# Predictions of a model fitted to DFT for materials that may not exist

Mo$_{3}$SClF$_{23}$ in I4mm, no. 107 was studied in ML-DFT (r2SCAN), where its bulk modulus equals 9 GPa.
amorphous SiO2/HfO2 with an oxide layer of 75% Na and 25% Sn was studied in ML-DFT (r2SCAN) (remark: a learned potential made the glass; this method failed a lab check; the HfO2 is largely crystalline), where its threshold-voltage change (ΔV$_{TH}$) equals -1.26 V.
SrGeP2 in P41212 was studied in ML-r2SCAN+rVV10, where its shear modulus G equals 28 GPa.
an AlMg/alumina stack was studied in ML-DFT (r2SCAN) (remark: a learned potential made the glass), where its work per unit area to separate the interface without relaxation equals 1.6 J/m².
Within ML-r2SCAN+rVV10, SiO$_{2}$-K$_{2}$O-P$_{2}$O$_{5}$ glass (molar ratio 67.5:23.8:8.6) (remark: a learned potential made the glass) is found to have a mass density of 2.3 g/cm³.
The (10-11) surface plane of Gd$_{6}$NbVSi$_{4}$ in P-31m, no. 162 was studied in ML-RPBE, where its adsorption energy of atomic hydrogen at the GGA-RPBE level equals -0.9 eV.
Within ML-r2SCAN+rVV10, the (110) surface plane of MgAlCd$_{8}$AgTe$_{19}$ in P-1, no. 2 (from the bulk band edges) is found to have an IP of 5.2 eV.
C$_{8}$H$_{6}$Br$_{2}$Ni$_{2}$N$_{4}$ in P2$_{1}$/c, no. 14 was studied in ML-r2SCAN+rVV10, where its m$_{h}$ equals 3 m_0.
ZnTe/In0.25Al0.625Ga0.125As on In0.3125Ga0.6875Sb(001) was studied in ML-HSE06 + spin-orbit coupling (remark: this method failed a lab check), where its valence band discontinuity ΔE$_{v}$ (positive if higher in ZnTe) equals -0.1 eV.
Within ML-r2SCAN+rVV10, Lu2CdSe4 in Fd-3m (temperature: 300) is found to have an average lattice thermal conductivity κ$_{L}$ at 300 K without isotope scattering (Boltzmann transport equation, r2SCAN) of 4 W/m-K.
Cu$_{2}$ZnS$_{6}$ in Pnnm, no. 58 was studied in ML-r2SCAN+rVV10 (remark: without LO-TO splitting), where its highest optical phonon frequency at Γ equals 486 cm-1.
The S_Se–Se_S double antisite in Mg$_{5}$Se$_{4}$S in Immm, no. 71 (charge: 0) was studied in ML-DFT (r2SCAN), where its total energy change on exchanging the positions of two nearby atoms equals -0.1 eV.
Within ML-r2SCAN+rVV10, barium magnesium niobate (0001) [P-3m1] deposited on boron suboxide (01-12) [R-3m] (remark: this method failed a lab check) is found to have an interfacial work of separation of 1.7 J/m².
S$_{48}$As$_{24}$Ge$_{17}$Te$_{11}$ glass was studied in an ML model of a learned potential, where its mass density equals 3.4 g/cm³.
AgBiSnS$_{3}$ in Fm-3m, no. 225 was studied in ML-r2SCAN+rVV10, where its shear modulus G equals 22 GPa.
Pt$_{3}$Ge in Pm-3n, no. 223 was studied in ML-DFT (r2SCAN), where its average linear thermal expansion coefficient at 300 K equals 12 10⁻⁶/K.